Surrogate-model predictions

Task: estimate the surrogate HSE06 hybrid DFT result for vacancy-assisted diffusion of substitutional tungsten on gallium sites in zinc-blende gallium(III) antimonide (F-43m) (q=+1).
Answer: migration barrier 2 eV